Surrogate-model predictions for materials that may not exist

Compound  Symmetry  Functional  mh* [m₀]
InCo2GaS6  P21/m  ML-r2SCAN  1.89